Machine-learning estimates, not calculations

Ti3AlC2(0001) deposited on NbRu(110) by estimated r2SCAN+rVV10 => interfacial work of separation 4.95 J/m^2
Ti2N(110) deposited on LaMg(100) by estimated r2SCAN+rVV10 => interfacial work of separation 2.16 J/m^2
Ni(100) deposited on CuInS2(103) by estimated r2SCAN+rVV10 (remark: this method failed a lab check: work of separation) => interfacial work of separation 2.65 J/m^2
P4/nmm TaMoN(001) on Pca21 PtGeSe(010) by estimated r2SCAN+rVV10 (remark: this method failed a lab check: work of separation) => interfacial work of separation 1.62 J/m^2
α-W(110) deposited on CaPtO3(110) by estimated r2SCAN+rVV10 (remark: this method failed a lab check: work of separation) => interfacial work of separation 4.38 J/m^2
β-Co(111) deposited on KI(100) by estimated r2SCAN+rVV10 (remark: this method failed a lab check: work of separation) => interfacial work of separation 0.5 J/m^2
Hf2Te(001) deposited on HgF2(110) by estimated r2SCAN+rVV10 (remark: this method failed a lab check: work of separation) => interfacial work of separation 2.23 J/m^2
Fm-3m Ar(111) on Fm-3m Na2Se(111) by estimated r2SCAN+rVV10 => interfacial work of separation 0.06 J/m^2